Surrogate-model predictions

## quartz-type GeO2, nearest-neighbor pair of an extra, interstitial Cl atom and Y on the Ge site
ML-predicted HSE06 results
binding energy (attraction positive) for Y_Ge(-1) + Cl_i(0) → Y_Ge–Cl_i(-1): 0.95 eV